Approximate values from a learned model for possibly hypothetical materials

When a neutral Te vacancy in Ca11As4Te5 (Cc) is calculated with ML-r2SCAN+rVV10, the vacancy-induced change in total magnetic moment is 0.001 μ_B.